# A fitted model's guesses for known or invented materials (not simulated directly)

Pu2Rb (Imma, orthorhombic) / ML-r2SCAN / bulk modulus 14.7 GPa
Pd2RhZr3 (Cmmm, orthorhombic) / ML-r2SCAN / bulk modulus 153 GPa
YHf3Zr3Sc2Ga3Cu3 (Pm) / ML-r2SCAN / bulk modulus 103 GPa
RbSi7Au21C10 (P4/mmm) / ML-r²SCAN+rVV10 / bulk modulus 113 GPa
AsSe3Zr3 (P63/m, hexagonal) / ML-r2SCAN / bulk modulus 62 GPa
BCsSe3 (P21/c, monoclinic) / ML-r2SCAN / bulk modulus 15.3 GPa
Pb2Sn8Tl (I4/mmm, tetragonal) / ML-r2SCAN / bulk modulus 43.5 GPa
Be4Te5Zn (P21, monoclinic) / ML-r²SCAN+rVV10 / bulk modulus 59 GPa
Al2CGe2Y2 (I4/mmm, tetragonal) / ML-r2SCAN / bulk modulus 98 GPa
CuIn2Mn2NiO8 (P-1, triclinic) / ML-r²SCAN+U / bulk modulus 167 GPa
lithium aluminum bromide (LiAlBr4) (Fd-3, cubic) / ML-r²SCAN+rVV10 / bulk modulus 13.8 GPa
Al2I3Sb6Se (C2/m, monoclinic) / ML-r²SCAN+rVV10 / bulk modulus 19.8 GPa
MgNiP2Ru (I-4m2, tetragonal) / ML-r2SCAN / bulk modulus 157 GPa
Ba2Co3Fe (R-3m, rhombohedral) / ML-r2SCAN / bulk modulus 46.9 GPa
AsCrGaO (Pmc21, orthorhombic) / ML-r2SCAN / bulk modulus 71 GPa
F8PbPd2 (C2, monoclinic) / ML-r²SCAN+U / bulk modulus 38.1 GPa
ordered Ba3.5Ca0.5B3O9 (P-1, triclinic) / ML-r2SCAN / bulk modulus 64 GPa
Ga4MgNi (P6/mmm, hexagonal) / ML-r2SCAN / bulk modulus 80 GPa
CuRu4SbV2 (Pm, monoclinic) / ML-r2SCAN / bulk modulus 239 GPa
GaGe2 (I41/amd, tetragonal) / ML-r2SCAN / bulk modulus 62 GPa
AuC2LaO6 (C2/c, monoclinic) / ML-r2SCAN / bulk modulus 64 GPa
ordered Sc2Al0.875In0.125Zn4Ge (I4mm, tetragonal) / ML-r2SCAN / bulk modulus 91 GPa
BiNi4Pb3 (Cmcm, orthorhombic) / ML-r2SCAN / bulk modulus 92 GPa
Sc12Ti (Fm-3c, cubic) / ML-r2SCAN / bulk modulus 55 GPa
Gd2Zr2O7 (Fd-3m) / ML-r2SCAN / bulk modulus 176 GPa
Be2CoHfSi2 (P-3m1, trigonal) / ML-r2SCAN / bulk modulus 161 GPa
AgGaS3Zn (C2221, orthorhombic) / ML-r²SCAN+rVV10 / bulk modulus 75 GPa
Ba3Ga2O6 (R32) / ML-r2SCAN / bulk modulus 77 GPa
CuSb2U (P21/m, monoclinic) / ML-r2SCAN / bulk modulus 74 GPa
SnCuYTe2S (Cmcm) / ML-r2SCAN / bulk modulus 48.6 GPa
Co10Pt10Si3 (P4, tetragonal) / ML-r2SCAN / bulk modulus 223 GPa
Ge2InLa (I4/mmm, tetragonal) / ML-r2SCAN / bulk modulus 65 GPa